* CoAl contact on 4H-SiC (000-1): ML-r2SCAN with HSE06 band edges (remark: this method failed a lab check) hole barrier 1.90 eV
* Ge1 Pb7 S10 Se2 (Cmc2_1, orthorhombic): ML-r2SCAN+rVV10 shifted to the HSE06 gap birefringence at 589 nm 0.229
* Ba2MnAuO4 (P4/mmm): ML-r2SCAN Poisson ratio 0.318
* Au3 Ca1 O12 Ti4 (Im-3, cubic), neutral calcium vacancy, Ca-rich: ML-r2SCAN change of net moment 1.80 μB